Learned estimates of DFT results for possibly hypothetical materials:

- Tl2AgAuTe2 in P-6m2: ML-r2SCAN+rVV10 optical reflectivity R at 550 nm 43.9 %